Within ML-r2SCAN and r2SCAN+rVV10, Rb2KCl3 [Pnma] is found to have an ε_∞ of 2.30. Within ML-r2SCAN, non-crystalline Si₀.₈₄La₀.₁₆O₁.₉₂ (remark: a learned potential made the glass) is found to have an energy of formation of -3.04 eV/atom.